Estimated by a model fitted to DFT

Within ML-r2SCAN+rVV10, LaRh2(111)/CuNbO3(021) (remark: this method failed a lab check: work of separation) is found to have a W_sep of 2.03 J/m2.

Within ML-r2SCAN+rVV10, I4/mmm Dy2O2Te(101) on Fm-3m Na2O(111) is found to have a W_sep of 0.91 J/m2.

Within ML-r2SCAN+rVV10, Fm-3m LaSb(100) on P63/mmc Hf(0001) is found to have a W_sep of 2.04 J/m2.

hexagonal C(0001)/WN(10-10) was studied in ML-r2SCAN+rVV10, where its W_sep equals 0.66 J/m2.

Within ML-r2SCAN+rVV10, RuO2(100)/BeSe(110) (remark: this method failed a lab check: work of separation) is found to have a W_sep of 1.24 J/m2.

Ag3Sn(001)/Sm(0001) was studied in ML-r2SCAN+rVV10, where its W_sep equals 2.37 J/m2.

rhombohedral Ga2O3(01-12)/CdP2(010) was studied in ML-r2SCAN+rVV10, where its W_sep equals 0.8 J/m2.

Within ML-r2SCAN+rVV10, YbSi2(11-20)/LiH(100) (remark: this method failed a lab check: work of separation) is found to have a W_sep of 0.58 J/m2.

Within ML-r2SCAN+rVV10, Pm-3m Sc3InN(110) on I41/amd Mo2N(001) is found to have a W_sep of 2.41 J/m2.

CuAu3(111)/BaTiF6(01-12) was studied in ML-r2SCAN+rVV10 (remark: this method failed a lab check: work of separation), where its W_sep equals 0.42 J/m2.

Within ML-r2SCAN+rVV10, Tc(0001)/Nb2AlC(10-10) is found to have a W_sep of 3.04 J/m2.

Fm-3m HoTe(100) on Fdd2 Sr3P4(100) was studied in ML-r2SCAN+rVV10 (remark: this method failed a lab check: work of separation), where its W_sep equals 1 J/m2.

Co(0001)/NbC(110) was studied in ML-r2SCAN+rVV10 (remark: this method has passed no lab check, and failed one on pairs that react), where its W_sep equals 4.26 J/m2.

Pnma PtGe(001) on I4/mmm Gd2BiO2(001) was studied in ML-r2SCAN+rVV10, where its W_sep equals 2.38 J/m2.

Within ML-r2SCAN+rVV10, Cu2SnTe3(101)/TiRu(111) is found to have a W_sep of 3.05 J/m2.

YB12(100)/MgAg(100) was studied in ML-r2SCAN+rVV10, where its W_sep equals 2.53 J/m2.

AgCuS(110)/Co3O4(100) was studied in ML-r2SCAN+rVV10, where its W_sep equals 1.68 J/m2.

Within ML-r2SCAN+rVV10, Mo2GaC(0001)/Ti2N(110) is found to have a W_sep of 4.53 J/m2.

Bi(0001)/NbSi2(0001) was studied in ML-r2SCAN+rVV10 (remark: this method has passed no lab check, and failed one on pairs that react), where its W_sep equals 1.29 J/m2.

Within ML-r2SCAN+rVV10, FeNi3(110)/tetragonal MoO2(101) is found to have a W_sep of 2.62 J/m2.

Within ML-r2SCAN+rVV10, F-43m ZnTe(110) on P42/nmc HfO2(001) is found to have a W_sep of 0.27 J/m2.

Within ML-r2SCAN+rVV10, InAs(110)/Ba2ZrO4(110) is found to have a W_sep of 0.58 J/m2.

Within ML-r2SCAN+rVV10, TiSi2(010) (Fddd)/YTaO4(001) (remark: this method failed a lab check: work of separation) is found to have a W_sep of 1.08 J/m2.

Within ML-r2SCAN+rVV10, NiAs(10-10)/GaSb(110) (remark: this method failed a lab check: work of separation) is found to have a W_sep of 0.84 J/m2.